compound; method; remark; electron barrier from the first layer into the second [eV]
YInO3/AgTaO3 on KTaO3(001); an ML model of a dielectric-dependent hybrid+SOC; this method failed a lab check; -1.15